# A fitted model's guesses for real and hypothetical materials (not calculations)

[ML-r2SCAN] monoclinic Ge4Ni2Y3 (space group C2/m): unscreened plasma energy of free electrons = 3.01 eV